ML-DFT-r2SCAN predicts that MgRh on Cd2SeTe(001) has a γ_int of 0.00 J/m². ML-DFT-r2SCAN gives the PdSb2/Si(111) contact a γ_int of 0.63 J/m². ML-DFT-r2SCAN predicts that the CoAl/AlGaSb2(110) contact has a γ_int of 1.24 J/m². ML-DFT-r2SCAN predicts that TaIr on diamond(110) has a γ_int of 4.11 J/m².